A fitted model's guesses for known or invented materials

At the ML-DD-RSH-CAM level, Rb-site La in orthorhombic Rb3AgSi4 in Pmmn, orthorhombic (remark: further charges may be stable) shows a transition level above valence band (+1/0) of 1.69 eV.
At the ML-DD-RSH-CAM level, a S antisite on the Al site in monoclinic Al4C2SeS in Pc, monoclinic (remark: further charges may be stable) shows a transition level above valence band (+1/0) of 1.15 eV.
According to ML-r2SCAN+rVV10 with HSE06 band edges, S on As's site in In2AsP in R3m (remark: further charges may be stable) has a transition level above valence band (+1/0) of 0.84 eV.
According to ML-r2SCAN with HSE06 band edges, N on O's site in EuHfO3Cl in C2/m (remark: further charges may be stable) has a transition level above valence band (+1/0) of 1.05 eV.
According to ML-DD-RSH-CAM, a F vacancy in monoclinic LiBF4 in C2/c, monoclinic (remark: further charges may be stable) has a transition level above valence band (+1/0) of 8.92 eV.
At the ML-DFT-HSE06 level, Y-site Zr in cubic YN in Fm-3m, cubic (remark: further charges may be stable) shows a transition level above valence band (+1/0) of 1.04 eV.
According to ML-r2SCAN with HSE06 band edges, Lu-site Zr in monoclinic LuBiO3 in C2/c, monoclinic (remark: further charges may be stable) has a transition level above valence band (+1/0) of 3.38 eV.
According to ML-DD-RSH-CAM, a S vacancy in monoclinic Ac9Se2S6N3O in P21/c, monoclinic (remark: further charges may be stable) has a transition level above valence band (+1/0) of 2.56 eV.